Machine-learning estimates, not calculations

ML-predicted HSE06 hybrid DFT gives the Al-Hf pair (Al_In–Hf_In) in cubic indium monophosphide (#216) a pairing energy for Al_In^0 + Hf_In^+1 → (Al_In-Hf_In)^+1 (> 0 is attractive) of -0.03 eV.
ML-HSE06 hybrid DFT gives the Zn-Mn pair (Zn_W–Mn_i) in 2H-tungsten(IV) selenide (remark: shallow levels aren't counted) a transition level ε(-2/-1) measured from the VBM of 1.12 eV.
surrogate HSE06 hybrid DFT gives the As-Sr pair (As_O–Sr_Si) in low quartz (silicon(IV) oxide) (remark: shallow levels aren't counted) a transition level ε(-2/-1) measured from the VBM of 5.77 eV.
ML-estimated HSE06 hybrid DFT gives the Se-Na pair (Se_O–Na_i) in rutile germanium(IV) oxide a pairing energy for Fermi energy at the conduction band edge (> 0 is attractive) of 0.18 eV.
ML-predicted HSE06 hybrid DFT gives As on Si's site next to S on C's site in 4H-SiC (P63mc) (remark: shallow levels aren't counted) a transition level ε(+1/+2) measured from the VBM of 1.52 eV.
ML-estimated HSE06 hybrid DFT gives the Cd-Zn pair (Cd_Ga–Zn_Ga) in hexagonal gallium mononitride a pairing energy for Cd_Ga^0 + Zn_Ga^-1 → (Cd_Ga-Zn_Ga)^-1 (> 0 is attractive) of 0.26 eV.
ML-HSE06 hybrid DFT gives the Ga-Re pair (Ga_In–Re_Ga) in CuAu-type As2GaIn (chemically ordered alloy) (remark: shallow levels aren't counted) a transition level ε(+1/+2) measured down from the CBM of 0.5 eV.
ML-predicted HSE06 hybrid DFT predicts that the B-Y pair (B_N–Y_B) in h-boron nitride has a pairing energy for B_N^-1 + Y_B^0 → (B_N-Y_B)^-1 (> 0 is attractive) of 0.87 eV.
surrogate r2SCAN meta-GGA predicts that C migration by the interstitial mechanism in ZrSiO4 (I41/amd) (zircon-type, charge -2) has a migration barrier of 1.48 eV.
surrogate HSE06 hybrid DFT gives Mo on Ga's site next to Si on Sb's site in zinc-blende GaSb (F-43m) a pairing energy for Mo_Ga^0 + Si_Sb^-1 → (Mo_Ga-Si_Sb)^-1 (> 0 is attractive) of 0.1 eV.
ML-predicted HSE06 hybrid DFT gives Te migration by the vacancy mechanism in Y2O3 (Ia-3) (bixbyite, on O's site, paired with a vacancy of O, charge +2) a migration barrier of 2.4 eV.
surrogate HSE06 hybrid DFT gives the Na-O pair (Na_In–O_i) in bixbyite diindium trioxide a pairing energy for Fermi level at the host's own trapped hole's level (> 0 is attractive) of 1.63 eV.
estimated HSE06 hybrid DFT predicts that the Cd-Y pair (Cd_Si–Y_Hf) in hafnon (hafnium(IV) silicate) has a pairing energy for Cd_Si^-2 + Y_Hf^-1 → (Cd_Si-Y_Hf)^-3 (> 0 is attractive) of -0.75 eV.
ML-HSE06 hybrid DFT predicts that the Ag-Mg pair (Ag_Hf–Mg_Hf) in monoclinic hafnium(IV) oxide (#14) has a pairing energy for Fermi level at the host's own trapped hole's level (> 0 is attractive) of 0.39 eV.
surrogate HSE06 hybrid DFT predicts that the Hf-Zn pair (Hf_Cd–Zn_Cd) in zincblende cadmium(II) telluride (#216) has a pairing energy for neutral defects (> 0 is attractive) of 0.04 eV.
estimated HSE06 hybrid DFT gives the C-Co pair (C_i–Co_i) in romarchite (tin(II) oxide) a pairing energy for neutral defects (> 0 is attractive) of 0.7 eV.
ML-predicted HSE06 hybrid DFT predicts that the Sb-Li pair (Sb_Ge–Li_i) in germanium-I (remark: shallow levels aren't counted) has a transition level ε(0/+2) measured from the VBM of 0.64 eV.
surrogate HSE06 hybrid DFT predicts that the Ga-Mg pair (Ga_Si–Mg_Si) in zincblende GeSi (#216) (chemically ordered alloy) (remark: shallow levels aren't counted) has a transition level ε(-2/-1) measured from the VBM of 0.42 eV.
ML-estimated HSE06 hybrid DFT predicts that Ca on Al's site next to interstitial Cl in alpha-Al2O3 (R-3c) has a pairing energy for Ca_Al^0 + Cl_i^+1 → (Ca_Al-Cl_i)^+1 (> 0 is attractive) of 1.03 eV.
ML-predicted HSE06 hybrid DFT predicts that Sc on Al's site next to interstitial Cl in wurtzite AlN (P63mc) (remark: shallow levels aren't counted) has a transition level ε(0/+1) measured from the VBM of 3.03 eV.
ML-predicted HSE06 hybrid DFT gives I interstitial migration in bixbyite scandium sesquioxide (#206) (charge state +3) a migration barrier of 2.05 eV.
ML-estimated HSE06 hybrid DFT gives the Ge-Mo pair (Ge_Si–Mo_Si) in sinoite (disilicon dinitride oxide) (remark: shallow levels aren't counted) a transition level ε(-2/-1) measured from the VBM of 5.49 eV.
surrogate r2SCAN meta-GGA gives Mn interstitial migration in zincblende gallium monoarsenide (#216) (charge state 0) a migration barrier of 0.4 eV.
surrogate HSE06 hybrid DFT predicts that Fe on Ti's site next to Zr on Ti's site in tetragonal SrTiO3 (I4/mcm) has a pairing energy for neutral defects (> 0 is attractive) of -0.04 eV.
estimated HSE06 hybrid DFT gives the Zr-N pair (Zr_Si–N_i) in diamond cubic elemental silicon (#227) (remark: shallow levels aren't counted) a transition level ε(-1/0) measured down from the CBM of 0.3 eV.
ML-HSE06 hybrid DFT predicts that the C-F pair (C_Zr–F_O) in monoclinic zirconium(IV) oxide has a pairing energy for Fermi energy at the conduction band edge (> 0 is attractive) of 1.37 eV.
estimated r2SCAN meta-GGA gives Pd migration by the interstitial mechanism in Y3Al5O12 (Ia-3d) (garnet, charge +2) a migration barrier of 0.99 eV.
ML-predicted r2SCAN meta-GGA gives S migration by the interstitial mechanism in CaF2 (Fm-3m) (fluorite-type, charge -2) a migration barrier of 1.12 eV.
estimated r2SCAN meta-GGA predicts that vacancy-mediated Sn diffusion on the Si sublattice in orthorhombic nickel monosilicide (#62) has a migration barrier of 1.76 eV.
estimated HSE06 hybrid DFT gives the B-Na pair (B_Mo–Na_i) in 2H-moly disulfide (#194) (remark: shallow levels aren't counted) a transition level ε(-2/-1) measured from the VBM of 0.74 eV.
surrogate HSE06 hybrid DFT predicts that the C-Mo pair (C_W–Mo_W) in 2H-tungsten(IV) sulfide (remark: shallow levels aren't counted) has a transition level ε(-1/0) measured from the VBM of 0.43 eV.
ML-predicted HSE06 hybrid DFT gives Fe on Hf's site next to Y on Hf's site in HfZrO4 (Pc) (an ordered alloy) a pairing energy for Fe_Hf^+1 + Y_Hf^0 → (Fe_Hf-Y_Hf)^+1 (> 0 is attractive) of 0.37 eV.